Estimated by a model fitted to DFT

We ran ML-estimated hybrid DFT (HSE06) on Si on B's site next to Sn on B's site in BN (F-43m) (remark: shallow levels aren't counted) and found that its acceptor level (0/-) below Ec is 0.2 eV. When an antimony–phosphorus defect pair (Sb_Al–P_N) in aluminum nitride (AlN) is calculated with ML-predicted hybrid DFT (HSE06) (remark: shallow levels aren't counted), the double donor level (2+/+) below Ec is 2.1 eV.